A fitted model's guesses for known or invented materials (not simulated directly)

[ML-r2SCAN] YScTeI4 [R3]: conduction-band effective mass = 2.39 m_0